Estimates for ideal, clean interfaces

Crystal	Method	W_sep [J m⁻²]
cubic Nb3Pt(100)/orthorhombic nickel germanide (011) stack	estimated r2SCAN+rVV10	3.9
trigonal BaMg2As2(0001)/cubic lead selenide (111) stack	estimated r2SCAN+rVV10	0.8